Estimated by a model fitted to DFT

2H-AgAlO2(10-10) covered by chalcopyrite MgGeAs2(001)
functional: surrogate r2SCAN+rVV10
work of separation: 1.09 J/m²

trigonal MgBe2N2(10-11) covered by rutile IrO2(101)
functional: surrogate r2SCAN+rVV10
remark: this method failed a lab check: work of separation
work of separation: 1.61 J/m²

CaCu5-type ThIr5(10-10) covered by orthorhombic ZrPtGe(001)
functional: surrogate r2SCAN+rVV10
work of separation: 3.92 J/m²

tetragonal SrS2(001) covered by hexagonal Cd(10-11)
functional: surrogate r2SCAN+rVV10
remark: this method failed a lab check: work of separation
work of separation: 1.44 J/m²